Estimates for ideal, clean interfaces

According to estimated r²SCAN+rVV10, Fm-3m TaC(100) on Pm-3n V3Si(100) has a W_sep of 2.99 J m⁻².
According to estimated r²SCAN+rVV10, the Ca (111)/Ti₅Se₄ (110) interface has a W_sep of 1.2 J m⁻².
According to estimated r²SCAN+rVV10, the Mo (111)/ZnTe (111)B interface (remark: this method failed a lab check: work of separation) has a W_sep of 2.21 J m⁻².
According to estimated r²SCAN+rVV10, P63/mmc NbSe2(0001) on Fm-3m SrF2(111) (remark: this method failed a lab check: work of separation) has a W_sep of 0.27 J m⁻².
According to estimated r²SCAN+rVV10, the Na (110)/Fe (100) interface has a W_sep of 1.08 J m⁻².
According to estimated r²SCAN+rVV10, Fm-3m NiSi2(110) on Pnma La2TiO5(001) (remark: this method failed a lab check: work of separation) has a W_sep of 1.59 J m⁻².
According to estimated r²SCAN+rVV10, the Hf₂Ge (101)/NdHg (100) interface has a W_sep of 2.53 J m⁻².
According to estimated r²SCAN+rVV10, the Cu (111)/LuIr₂ (100) interface has a W_sep of 3.53 J m⁻².
At the estimated r²SCAN+rVV10 level, the Rh (110)/ScSe (100) interface shows a W_sep of 3.18 J m⁻².
According to estimated r²SCAN+rVV10, Fm-3m YH2(110) on Pm-3m TiIr3(100) has a W_sep of 2.86 J m⁻².
According to estimated r²SCAN+rVV10, the BaO₂ (001)/NaInS₂ (101̄4) interface has a W_sep of 0.78 J m⁻².
According to estimated r²SCAN+rVV10, Fd-3m PrMg2(111) on P-3m1 CaMg2Sb2(0001) (remark: this method failed a lab check: work of separation) has a W_sep of 1.24 J m⁻².
At the estimated r²SCAN+rVV10 level, P21/m HfS3(001) on Pm-3m CsBr(110) shows a W_sep of 0.28 J m⁻².
At the estimated r²SCAN+rVV10 level, the ScPtSb (110)/CaWO₄ (101) interface shows a W_sep of 0.92 J m⁻².
At the estimated r²SCAN+rVV10 level, the hexagonal Co (101̄0)/BaNb₂O₆ (010) interface (remark: this method failed a lab check: work of separation) shows a W_sep of 0.98 J m⁻².
According to estimated r²SCAN+rVV10, the PrHg (110)/Y₃Ge₅ (011) interface has a W_sep of 1.85 J m⁻².